# Output of a DFT surrogate for real and hypothetical materials

[ML-r2SCAN] mercury in aluminum at 750 K: grain boundary segregation free energy = -0.42 eV